# Learned estimates of DFT results for possibly hypothetical materials

Compound; Space group; System; Functional; Remark; Formation energy in the +1 charge state with the Fermi level at the valence band maximum [eV]
indium sesquioxide (In₂O₃); R3̄c; Zn(In) center, under the most favorable growth conditions for the defect; ML-r²SCAN with HSE06 band edges; further charges may be stable; 1.70